Estimates, from a fitted model

Each compound, then its ML-estimated thermal conductivity [W m⁻¹ K⁻¹]
Zr0.92Ti0.08CoSb is 13
ErBr3O12 is 2.1
Rb2ZrO3 is 1.6
Hf2Mg3MoO9 is 3.4
Rb2AlBi5Br20 is 0.28
InIrSe3 is 2.8
Cs3SbS3 is 0.55
KP2Ir2 is 16
K0.9Cs0.9Mo6S6 is 1.9
I3Sc is 1.2
Nd2GeO5 is 2.9
BaBeBi is 2.2
P2S3O12 is 4.2
cubic Sm2Se2O7 (#227) is 2.1
Ta0.62Pb0.38 is 6.2